Estimated by a model fitted to DFT

surrogate r2SCAN+rVV10 predicts that the V$_3$Sb (110) (Pm$\bar{3}$n)/W$_5$Si$_3$ (110) (I4/mcm) interface has a work of separation (WoS) of 5.7 J/m².

surrogate r2SCAN+rVV10 predicts that the ScTaO$_4$ (110) (P2/c)/LaAlO$_3$ (10$\bar{1}$4) (R$\bar{3}$c) interface has a work of separation (WoS) of 2.23 J/m².

surrogate r2SCAN+rVV10 predicts that the ErAs (100) (Fm$\bar{3}$m)/BaNbO$_3$ (100) (Pm$\bar{3}$m) interface has a work of separation (WoS) of 2.17 J/m².

surrogate r2SCAN+rVV10 gives Fm-3m Yb(111) on C2/c LuNbO4(22-1) (remark: this method failed a lab check: work of separation) a work of separation (WoS) of 1.71 J/m².

surrogate r2SCAN+rVV10 predicts that the Al (100) (Fm$\bar{3}$m)/GdTaO$_4$ (010) (P2/c) interface (remark: this method failed a lab check: work of separation) has a work of separation (WoS) of 0.83 J/m².

surrogate r2SCAN+rVV10 predicts that the Hf$_3$AlN (001) (Cmcm)/BaMg$_2$P$_2$ (0001) (P$\bar{3}$m1) interface (remark: this method failed a lab check: work of separation) has a work of separation (WoS) of 1.58 J/m².

surrogate r2SCAN+rVV10 gives the Hf$_3$Ge$_2$ (111) (P4/mbm)/Ni$_3$Sn$_4$ (100) (C2/m) interface a work of separation (WoS) of 3.24 J/m².

surrogate r2SCAN+rVV10 gives I41md NbAs(001) on Pm-3m Ti3InN(111) a work of separation (WoS) of 3.81 J/m².

surrogate r2SCAN+rVV10 predicts that the In (101)–Si-terminated V$_3$Si (111) (A15 structure) interface (remark: this method has passed no lab check, and failed one on pairs that react) has an interfacial cleavage energy of 2.2 J/m².

surrogate r2SCAN+rVV10 gives the W$_2$C (010) (Pbcn)/HfRu (111) (Pm$\bar{3}$m) interface a work of separation (WoS) of 5.06 J/m².

surrogate r2SCAN+rVV10 predicts that the FePt (001) (P4/mmm)/Sm (0001) (P6$_3$/mmc) interface has a work of separation (WoS) of 3.96 J/m².

surrogate r2SCAN+rVV10 gives P3121 IrGe4(0001) on Fm-3m NdTe(100) a work of separation (WoS) of 1.59 J/m².

surrogate r2SCAN+rVV10 gives P63/mmc Ti(0001) on R-3c Ga2O3(0001) (remark: this method failed a lab check: work of separation) a work of separation (WoS) of 3.08 J/m².

surrogate r2SCAN+rVV10 predicts that the TiC (100) (Fm$\bar{3}$m)/TiO (20$\bar{1}$) (C2/m) interface has a work of separation (WoS) of 4.04 J/m².

surrogate r2SCAN+rVV10 predicts that the HfIr$_3$ (110) (Pm$\bar{3}$m)/AlGaAs$_2$ (112) (P$\bar{4}$m2) [zincblende (110)] interface (remark: this method failed a lab check: work of separation) has a work of separation (WoS) of 3.74 J/m².

surrogate r2SCAN+rVV10 gives Ibam V6Si5(011) on R-3c Ga2O3(10-11) (remark: this method failed a lab check: work of separation) a work of separation (WoS) of 2.33 J/m².

surrogate r2SCAN+rVV10 predicts that Ccce AuSn4(010) on Fm-3m RbCl(100) (remark: this method failed a lab check: work of separation) has a work of separation (WoS) of 0.28 J/m².

surrogate r2SCAN+rVV10 gives the CaCd$_2$Sb$_2$ (01$\bar{1}$1) (P$\bar{3}$m1)/BeS (110) (F$\bar{4}$3m) interface a work of separation (WoS) of 0.25 J/m².

surrogate r2SCAN+rVV10 predicts that the In (001) (I4/mmm)/Pd$_3$B (110) (Pnma) interface has a work of separation (WoS) of 2.81 J/m².

surrogate r2SCAN+rVV10 gives the YRh$_2$ (100) (Fd$\bar{3}$m)/Y$_2$BiO$_2$ (001) (I4/mmm) interface a work of separation (WoS) of 2.89 J/m².

surrogate r2SCAN+rVV10 predicts that F-43m GaSb(111)B on P-421m BaSe3(100) has a work of separation (WoS) of 1.17 J/m².

surrogate r2SCAN+rVV10 predicts that the Y$_2$C$_3$ (110) (I$\bar{4}$3d)/KInTe$_2$ (110) (I4/mcm) interface (remark: this method failed a lab check: work of separation) has a work of separation (WoS) of 1.79 J/m².

surrogate r2SCAN+rVV10 predicts that the NdZn (100) (Pm$\bar{3}$m)/Dy (0001) (P6$_3$/mmc) interface has a work of separation (WoS) of 2.42 J/m².

surrogate r2SCAN+rVV10 gives Cmcm LaRh(010) on Pnnm NiSb2(110) a work of separation (WoS) of 2.51 J/m².

surrogate r2SCAN+rVV10 gives Pnma NiSi(111) on Immm LiC(101) (remark: this method failed a lab check: work of separation) a work of separation (WoS) of 1.29 J/m².

surrogate r2SCAN+rVV10 gives the HfRu (111) (Pm$\bar{3}$m)/ScB$_2$ (10$\bar{1}$1) (P6/mmm) interface a work of separation (WoS) of 3.73 J/m².

surrogate r2SCAN+rVV10 predicts that Im-3m Li(100) on Pnma Ni2Ge(001) has a work of separation (WoS) of 2.47 J/m².

surrogate r2SCAN+rVV10 gives the NiAs (10$\bar{1}$1) (P6$_3$/mmc)/Cu (110) (Fm$\bar{3}$m) interface a work of separation (WoS) of 2.74 J/m².

surrogate r2SCAN+rVV10 predicts that the Cu (111) (Fm$\bar{3}$m)/TiB$_2$ (0001) (P6/mmm) interface has a work of separation (WoS) of 4.5 J/m².

surrogate r2SCAN+rVV10 predicts that the NbGa$_3$ (101) (I4/mmm)/ZrO$_2$ (101) (P4$_2$/nmc) interface (remark: this method failed a lab check: work of separation) has a work of separation (WoS) of 0.91 J/m².

surrogate r2SCAN+rVV10 gives Fm-3m Al(111) on Cmcm NiB(010) a work of separation (WoS) of 2.59 J/m².

surrogate r2SCAN+rVV10 predicts that the LaRh$_2$ (110) (Fd$\bar{3}$m)/IrO$_2$ (100) (P4$_2$/mnm) interface has a work of separation (WoS) of 4 J/m².